Estimates from a network trained on simulations for known or invented materials (not calculations).

Task: estimate the ML-r²SCAN result for amorphous Ti39Ge25Zn20P16 oxide (remark: a learned potential made the glass).
Answer: εs 12.8